Values estimated by a neural network for known or invented materials (not first-principles results).

crystal & theory & remark & Schottky barrier Φ$_{n}$ [eV] \\
\hline
W on 6H-SiC(0001) & ML-r2SCAN with HSE06 band edges & this method failed a lab check & 1.0 \\
4H-SiC(000$\bar{1}$)/ErAs interface & ML-r2SCAN with HSE06 band edges & this method failed a lab check; 4f levels left out & 2.7 \\
AlGaN$_{2}$(0001)/ScPd$_{3}$ interface & ML-r2SCAN with HSE06 band edges & this method failed a lab check & 2.2 \\
Si(111)/Mo$_{2}$C interface, with Sn segregated at the interface & ML-r2SCAN with HSE06 band edges & this method failed a lab check & 0.5 \\
AlSb(110)/MoNi$_{3}$ interface & ML-r2SCAN with HSE06 band edges & this method failed a lab check & 0.9 \\
Ge(110)/Cu interface & ML-r2SCAN with HSE06 band edges & this method failed a lab check & 0.5 \\
InAlAs$_{2}$(001)/Hf$_{2}$Si interface & ML-r2SCAN with HSE06 band edges & this method failed a lab check & 0.5 \\
ZnO(000$\bar{1}$)/Yb interface & ML-r2SCAN with HSE06 band edges & this method failed a lab check & -0.2 \\
6H-SiC(0001)/Mo$_{3}$P interface & ML-r2SCAN with HSE06 band edges & this method failed a lab check & 0.8 \\
Ge(111)/IrSn interface & ML-r2SCAN with HSE06 band edges & this method failed a lab check & 0.7 \\
ZnSe(001)/CuSe$_{2}$ interface & ML-r2SCAN with HSE06 band edges & this method failed a lab check & 1.8 \\
3C-SiC(100)/Hf$_{3}$Rh$_{5}$ interface & ML-r2SCAN with HSE06 band edges & this method failed a lab check & 0.7 \\
O-terminated diamond(100)/Ir interface & ML-r2SCAN with HSE06 band edges & this method failed a lab check & 2.8 \\
WB on 4H-SiC(000-1) & ML-r2SCAN with HSE06 band edges & this method failed a lab check & 1.2 \\
Ga$_{2}$AsSb(110)/Hf$_{2}$Pd interface & ML-r2SCAN with HSE06 band edges & this method failed a lab check & 0.0 \\
InGaP$_{2}$(110)/Ru$_{2}$B$_{3}$ interface & ML-r2SCAN with HSE06 band edges & this method failed a lab check & 0.7 \\